Properties predicted by machine learning for known or invented materials (not simulated directly):

Ni3Ir [Cmcm] | ML-r²SCAN | 11 component of the elastic stiffness tensor in Voigt notation: 387 GPa
Ag3NbTe2Se2 [Cmm2] | ML-r2SCAN+rVV10 | phonon contribution to the Helmholtz free energy (T = 600 K): -215 meV per atom
Y3Zr3V2S13 [P21/m] | ML-r2SCAN+rVV10 | maximum Drude plasma frequency: 1.0 eV
SrCdOTe [P63mc] | ML-r2SCAN+rVV10 | predicted minimum direct band gap with spin-orbit coupling: 1.7 eV
SrRhZnAl [C2] | ML-r²SCAN | lowest principal unscreened plasma frequency: 2.4 eV
C17H15SnO [P-1] | ML-r2SCAN+rVV10 | predicted min. direct gap: 3.1 eV
Ba5AsN5 [Pbcm] | ML-r2SCAN + spin-orbit coupling | valence-band spin-splitting constant: 0.000 eV Å
LaZn2VN4 [Pmn21] | ML-r²SCAN | absolute value of the hydrostatic piezoelectric charge coefficient: 0.9 pC/N
Y3As2Te [R32] | ML-r²SCAN | ε_2^inter(0.5 eV): 4.0
La2PtIn [Amm2] | ML-r²SCAN | lowest bulk plasmon energy: 12 eV
Fm-3m CaS(100) on Fm-3m NaBr(100) | ML-r2SCAN+rVV10 with HSE06 band edges | CBO (film relative to the substrate): -0.5 eV
Mn2(SeO4)3 [R-3], at 300 K | ML-r2SCAN+U | thermal diffusivity of the lattice: 0.7 mm²/s
SnGe2Si [I-42d], interstitial Co | ML-r2SCAN, against HSE06's band edges | ionisation energy of the defect's deepest level with respect to the closer band edge: 0.27 eV
C14H12N4 [P-421c] | ML-r2SCAN+rVV10 | atomization energy per atom: 5.1 eV per atom
LaIrCo2Al4 [R-3m] | ML-r²SCAN | N(E_F): 0.40 per eV per atom
Mg4Te3Se [Pmm2] | ML-r2SCAN+rVV10 and r2SCAN | maximum thickness-mode electromechanical coupling coefficient k_t²: 0.9 %
Tm3AlN2 [P63/mmc] | ML-r²SCAN | N(E_F): 0.30 per eV per atom
AlSnN [P-3m1] | ML-r2SCAN+rVV10 | magnetic moment per atom: 0.00 μB per atom
Mg4Se3S [Pmn21] | ML-r2SCAN + spin-orbit coupling | r²SCAN energy gap with spin-orbit interaction: 3.5 eV
B2O3(01−11) covered by Al(001) | ML-r2SCAN+rVV10 (remark: this method failed a lab check) | effective work of adhesion min(W_sep, 2γ_metal): 0.24 J/m²
Al7ZnPd7Rh16Au [P4/mmm] | ML-r²SCAN | figure of merit ρλ along the optimal transport axis: 8 ×10⁻¹⁶ Ω m²
RuB2(100) contact to ZnGa2O4(100) | ML-r2SCAN+rVV10 with HSE06 band edges (remark: this method failed a lab check) | hole Schottky barrier: 3.8 eV
Sr2Mn7Ge2Au6O22 [P-421m] | ML-PBEsol+U | max. e31,f (clamped film): 0.25 C/m2
SbSeS [P21] | ML-r2SCAN+rVV10 and r2SCAN | 33 component of the elastic stiffness tensor in Voigt notation: 33 GPa